| formula | space group | system | functional | remark | result |
|---|---|---|---|---|---|
| Sr2Sc2Se5 | P-1 | Sc vacancy | ML-HSE06 | further charges may be stable | transition level below conduction band (0/-1) 1.6 eV |
| Ca4ZnSi2S8O | Pna21 | - | ML-r²SCAN | - | largest shear thickness coupling k2 3 % |
| KSr2Ta3O10 | P1 | - | ML-r2SCAN and HSE06 | - | largest harvesting figure 2.0 GPa |
| BaZrN2 | P4/nmm | carbon substituting for nitrogen | ML-r2SCAN with HSE06 band edges | further charges may be stable | transition level below conduction band (0/-1) 1.3 eV |
| film of VRh3(100) (Pm-3m) on ThN(100) (Fm-3m) | - | - | ML-r2SCAN+rVV10 | - | shortest distance across 2.2 Å |
| MgZnSn8Pt6 | P1 | - | ML-r²SCAN | - | hydrostatic bulk modulus 110 GPa |
| CuAuIn2 | Amm2 | - | ML-r²SCAN | - | bulk over shear modulus 3.4 |
| RaNdTlSe3 | Imm2 | - | ML-r2SCAN and r2SCAN+rVV10 | - | highest polar longitudinal frequency 188 cm-1 |
| Cs2AgPbF6 | Fm-3m | - | ML-r²SCAN | - | states at Fermi level with spin-orbit coupling 0.18 per eV per atom |
| NiMnWO6 | P-31c | for T = 300 K | ML-r2SCAN+U | - | lattice thermal conductivity 8 W/(m K) |
| NaBiSe2 | R-3m | - | ML-r²SCAN | - | hole density of states mass 5 m_e |
| Fe(SCP)2 | C2/m | - | ML-r2SCAN+rVV10 shifted to the HSE06 gap | - | refractive index at 589 nm 3.1 |
| P15Si8O52(AsO4) | R3 | - | ML-r²SCAN | - | volume 12 Å³ per atom |
| AgB2PO6 | C2 | - | ML-r2SCAN+rVV10 | - | hole mass (along c) 4 m_e |
| Au2AlPt | P4/mmm | - | ML-r²SCAN | - | reflectance (650 nm) 56 % |
| Zr10Ti5Nb3Ru18 | P3 | - | ML-r²SCAN | - | volume 16 Å³ per atom |